Rough figures, taken from calculations and perturbed at random.

The approximate HSE06 functional places the binding energy E_b (C_S⁰ + V_S⁰ ⇌ (C_S–V_S)⁰, positive if bound) for the C-vacancy pair (C_S–V_S) in tungstenite (WS2) (P63/mmc, hexagonal) at about 1.21 eV.
The approximate r2SCAN number for the minimum computed energy of the pair at 3.76 Å relative to the pair at its shortest separation (total charge -2) of Al on Si's site next to N on O's site in Si2N2O (Cmc21) is about -0.95 eV.
The value we adopt for the approximate r2SCAN+rVV10 with HSE06 band edges valence-band edge of Sb2Te2Se above that of GeBi2Te4 of 1L-GeBi2Te4/1L-Sb2Te2Se (remark: this method failed a lab check: barrier for holes) is about 0.11 eV.
Method: approximate r2SCAN+rVV10 with HSE06 band edges; property: conduction-band edge of BN above that of ZrSSe; structure: BN on ZrSSe; value: about 3.84 eV.
What does approximate HSE06 give for the (−2/−4) level's depth below the conduction band minimum of the Si-O pair (Si_Hf–O_i) in polar orthorhombic HfO2 (Pca21, orthorhombic) (remark: some electrons of Si_Hf–O_i(-4) may be the host's own)? 0.4 eV.
The value we adopt for the approximate r2SCAN+rVV10 with HSE06 band edges Φ_Bn of Pm-3m Ba3SnO (110) deposited on F-43m CdSe (110) (remark: this method failed a lab check: a barrier's change between two metals on one substrate) is 0.19 eV.
The entry for the Y-H pair (Y_Hf–H_i) in ferroelectric orthorhombic HfO2 records the approximate HSE06 metastable (−1/−2) level's depth below the conduction band minimum as about 3.75 eV.
Using approximate r2SCAN+rVV10 with HSE06 band edges, we find that the conduction-band edge of WS2 above that of ZnPS3 for WS2 on ZnPS3 is -0.3 eV.
We report the approximate PBE0 (+2/+1) level relative to the valence band maximum for Ge on Zr's site next to Ta on Zr's site in monoclinic ZrO2 (P21/c) as 0.56 eV.
We consider interstitial H (H_i) diffusion in rutile SnO2 (P42/mnm, tetragonal, singly positive), for which the approximate HSE06 migration barrier height along [0 0 1] is 0.53 eV.
For the Cl-Nb pair (Cl_O–Nb_Zr) in monoclinic ZrO2, the metastable (+4/+3) level's depth below the conduction band minimum expected from approximate HSE06 is 4.10 eV.
Turning to the C-Ge pair (C_O–Ge_Si) in low quartz (SiO2) (remark: C_O–Ge_Si can rearrange into a lower defect), the approximate r2SCAN binding energy E_b (C_O⁻² + Ge_Si⁰ ⇌ (C_O–Ge_Si)⁻², positive if bound) amounts to 1.06 eV.
At the approximate HSE06 level, the 2D migration barrier in the (0 0 1) plane for interstitial C (C_i) diffusion in O1 Zn1 (doubly positive) is 1.22 eV.
Modelling the N-vacancy pair (N_O–V_Zn) in Ga1 In1 O4 Zn1 (P2/m, monoclinic, alloy with ordered site occupancy) (remark: the host may rearrange around N_O–v_Zn(+1); N_O–v_Zn can rearrange into a lower defect; the host may rearrange around v_Zn(+1); a lower state of v_Zn(+1) may be missing) with approximate r2SCAN, one finds that the binding energy E_b (N_O⁰ + V_Zn⁺¹ ⇌ (N_O–V_Zn)⁺¹, positive if bound) is about 3.1 eV.
